the CoSi₂ (110)/1L SnO junction was studied in ML-r²SCAN+rVV10, where its rigid work of separation equals 1.43 J m-2.
Within ML-r²SCAN+rVV10, the Ir (100)/1L WSSe (Se side down) junction is found to have a rigid work of separation of 1.41 J m-2.